Surrogate-model predictions

TiPtSn(110) [F$\bar{4}$3m] grown on LiB$_{3}$O$_{5}$(100) [Pna2$_{1}$] | surrogate r2SCAN+rVV10 | interfacial work of separation 1.04 J/m2
Pm-3n Mo3Ge(100) on P63/mmc Hf2S(0001) | surrogate r2SCAN+rVV10 | interfacial work of separation 4.13 J/m2
TiO(001) [C2/m] grown on MoO$_{2}$(101) [P4$_{2}$/mnm] | surrogate r2SCAN+rVV10 | interfacial work of separation 2.84 J/m2
CrSb(0001) [P6$_{3}$/mmc] grown on Co(111) [Fm$\bar{3}$m] | surrogate r2SCAN+rVV10 | interfacial work of separation 3.53 J/m2